Calculated results with some random noise added

rhombohedral LaAlO3 [R-3c], complex of a N_O substitution and Sr at a La site by approximate HSE06 (remark: the host may rearrange around N_O–Sr_La(+1)) → position of the +2/+1 level above the VBM 1.25 eV
monoclinic HfO2 [P21/c], extra Li atom between lattice sites paired with the N-on-O substitution at nearest-neighbour distance by approximate HSE06 → binding energy of the complex formed via N_O(+2) + Li_i(+1) → N_O–Li_i(+3) -0.69 eV
2H-WSe2, substitutional N on the Se site and a vacancy on the W sublattice on neighbouring sites by approximate HSE06 → binding energy (positive if they attract) (N_Se(-1) + v_W(-2) → N_Se–v_W(-3)) -0.73 eV
α-Al2O3, Zr occupying one Al site immediately neighbouring C occupying one Al site by approximate HSE06 (remark: C_Al–Zr_Al(-3) has rearranged away from the named sites; the host may rearrange around C_Al–Zr_Al(-3); the host may rearrange around C_Al(-3)) → reaction energy gain for C_Al(-3) + Zr_Al(0) → C_Al–Zr_Al(-3) 2.32 eV
C [Fd-3m], substitutional Al on the C sublattice paired with a missing C atom by approximate HSE06 → binding energy associated with Al_C(-1) + v_C(0) → Al_C–v_C(-1) 6.89 eV
bulk 2H-WS2, W monovacancy adjacent to N at a site normally held by S by approximate HSE06 → binding energy of the 0 complex -0.21 eV
4H-SiC, one P atom in place of a host Si atom with Sc on the Si sublattice as its nearest neighbour by approximate HSE06 → complex binding energy with E_F at the conduction band's bottom 0.52 eV
zincite (ZnO), complex of Na replacing a Zn atom and a H_i interstitial by approximate HSE06 (remark: a level of Na_Zn may be missing) → binding energy (positive if they attract) (between neutral defects) 2.99 eV
monoclinic ZrO2, O_i interstitial by approximate HSE06 → 0/-2 charge-state transition energy above the VBM 2.33 eV
cubic BN, 1NN complex of the N monovacancy with one O atom in place of a host N atom by approximate HSE06 (remark: O_N–v_N can rearrange into a lower defect; v_N can rearrange into a lower defect) → complex binding energy, O_N(+1) + v_N(+1) → O_N–v_N(+2) -1.36 eV
β-Ga2O3 [C2/m], nearest-neighbor pair of In in place of one Ga atom and a Hf atom occupying a Ga site by approximate HSE06 → binding energy of the +1 complex 0.34 eV
InGaZnO4 [P2/m], complex of a Sn atom occupying an In site and W at an In site, an ordered alloy by approximate HSE06 (remark: Sn_In–W_In(+4) may not be converged) → +4/+3 level, VBM-referenced 1.91 eV
In0.5Ga0.5As, with In and Ga in alternate (001) planes (the real alloy is mostly random), V_As vacancy beside Be in place of one Ga atom by approximate HSE06 → defect-pair binding energy for Be_Ga(-1) + v_As(+1) → Be_Ga–v_As(0) 0.52 eV
HfZrO4 [Pc], Ga-on-Hf substitution next to Y on the Hf sublattice, an ordered alloy by approximate HSE06 (remark: the host may rearrange around Ga_Hf–Y_Hf(+2); the host may rearrange around Ga_Hf(+1); the host may rearrange around Y_Hf(+1)) → fixed-charge binding energy (q = +2) 0.82 eV
alpha-quartz GeO2 [P3121], aluminum atom occupying a germanium site paired with a hafnium atom occupying a germanium site by approximate HSE06 → binding energy (Fermi level at the conduction band's bottom) 0.04 eV
silicon, Ga_Si-S_Si pair by approximate HSE06 → binding energy for Ga_Si(-1) + S_Si(+1) → Ga_Si–S_Si(0) 1.11 eV
α-quartz SiO2, interstitial oxygen paired with interstitial oxygen by approximate HSE06 (remark: O_i–O_i(-3) is lower with its parts further apart; O_i–O_i(-3) may not be converged) → binding energy of the -3 complex -1.73 eV
β-Si3N4, hafnium replacing a silicon atom paired with hafnium in place of one silicon atom by approximate HSE06 → neutral complex dissociation energy -0.04 eV
zinc-blende ZnTe, first-neighbour pair formed by a vacancy on the Zn sublattice and N on the Te sublattice by approximate HSE06 (remark: N_Te–v_Zn can rearrange into a lower defect) → transition level for -1/-2 relative to the VBM 0.27 eV
orthorhombic Si2N2O, vacancy on the nitrogen site by approximate HSE06 (remark: v_N can rearrange into a lower defect; at or just beyond a band edge in HSE06) → distance of the -2/-3 level below the conduction band 0.24 eV
zinc-blende GaSb [F-43m], Te on Sb's site next to a vacancy of Sb by approximate HSE06 (remark: Te_Sb–v_Sb(0) can rearrange into a lower defect; the host may rearrange around Te_Sb–v_Sb(0); Te_Sb–v_Sb can rearrange into a lower defect; v_Sb can rearrange into a lower defect) → binding energy (positive if they attract) (Fermi level at mid-gap) 0.52 eV
tetragonal SrTiO3, -1 state of the interstitial Cl atom by approximate HSE06 → energy barrier for diffusion (excluding formation) (in all three dimensions) 1.58 eV
bixbyite Sc2O3, Si on Sc's site next to a vacancy of Sc by approximate HSE06 → stabilization energy of the pair in Si_Sc(-1) + v_Sc(-3) → Si_Sc–v_Sc(-4) 0.11 eV
zinc-blende ZnS, Mg_i, q = +2 by approximate r2SCAN → migration energy (in all three dimensions) 0.67 eV